Dy2O11Ti4 in C2/c by ML-HSE06 hybrid DFT => ion-clamped dielectric constant 4.52